Values estimated by a neural network for known or invented materials

According to ML-DFT-HSE06, CsSnSb in Pnma has an estimated least direct gap with spin-orbit coupling of 1.45 eV.
At the ML-DFT-HSE06 level, PbIn2O4 in C2/m shows an estimated least direct gap with spin-orbit coupling of 2.92 eV.
At the ML-DFT-HSE06 level, KUGeBr3O13 in Cm shows an estimated least direct gap with spin-orbit coupling of 4.00 eV.
According to ML-r2SCAN+rVV10, CaHI in P4/nmm has an estimated least direct gap with spin-orbit coupling of 3.77 eV.
According to ML-DFT-HSE06, Ra4Ta2O9 in P-3c1 has an estimated least direct gap with spin-orbit coupling of 4.92 eV.
At the ML-DFT-HSE06 level, NaPb2Cl5 in Cmc2_1 shows an estimated least direct gap with spin-orbit coupling of 3.81 eV.
At the ML-DFT-r2SCAN level, LaTa2O6F in Imma shows an estimated least direct gap with spin-orbit coupling of 3.50 eV.
According to ML-DFT-HSE06, Ca5AcScSn6O20 in P-1 has an estimated least direct gap with spin-orbit coupling of 4.43 eV.
At the ML-DFT-HSE06 level, SrWON2 in Pmc21 shows an estimated least direct gap with spin-orbit coupling of 1.97 eV.
At the ML-DFT-HSE06 level, Rb2PbSe2 in P21/c shows an estimated least direct gap with spin-orbit coupling of 1.82 eV.
At the ML-DFT-HSE06 level, KAg2SbCl6 in R-3 shows an estimated least direct gap with spin-orbit coupling of 3.89 eV.
At the ML-GW (G0W0 from r2SCAN) level, Sr4Ta2O9 in P63/m shows an estimated least direct gap with spin-orbit coupling of 6.87 eV.